# Approximate values from a learned model for materials that may not exist (not first-principles results)

| formula | theory | remark | estimated Tauc-plot optical bandgap [eV] |
|---|---|---|---|
| a-Hf0.63Al0.37O0.851N0.642 | ML-r²SCAN with HSE06's shift | a learned potential made the glass; this method failed a lab check | 3.63 |
| amorphous Ge46In42Zn12 oxide | ML-r²SCAN with HSE06's shift | a learned potential made the glass; this method failed a lab check | 2.82 |
| a-Si0.71Hf0.16Ti0.13O0.511N0.992 | ML-r²SCAN with HSE06's shift | a learned potential made the glass; this method failed a lab check | 3.37 |
| amorphous Sb6Se60S34 | ML-r²SCAN with HSE06's shift | a learned potential made the glass; this method failed a lab check | 1.58 |
| a-Zr0.37Y0.29La0.19Sr0.15O1.211N0.266 | ML-r²SCAN with HSE06's shift | a learned potential made the glass; this method failed a lab check | 3.61 |
| amorphous Ba44Ti39Nb17 oxide | ML-r²SCAN with HSE06's shift | a learned potential made the glass; this method failed a lab check | 4.68 |
| amorphous 50.4Ta2O5·20.5Ga2O3·29.1ZrO2 | ML-r²SCAN with HSE06's shift | a learned potential made the glass; this method failed a lab check | 4.81 |
| amorphous 78.2HfO2·20.3ZrO2·1.5Al2O3 | ML-r²SCAN with HSE06's shift | a learned potential made the glass; this method failed a lab check | 5.32 |